{"formula": "a-Bi0.42Al0.31Sr0.27Ox", "xc": "ML-r2SCAN with HSE06's shift", "remark": "a learned potential made the glass; this method failed a lab check", "estimated Tauc gap [eV]": 3.5}
{"formula": "amorphous Sb42Si10Te28S20", "xc": "ML-r2SCAN with HSE06's shift", "remark": "a learned potential made the glass; this method failed a lab check", "estimated Tauc gap [eV]": 0.7}